# Surrogate-model predictions (not first-principles results)

formula & symmetry & functional & direction-averaged linear expansion coefficient α$_{L}$(300 K) computed with the r2SCAN functional [×10⁻⁶ K⁻¹] \\
\hline
LiSiO3 & P-31m & ML-r2SCAN, quasi-harmonic to first order & 12 \\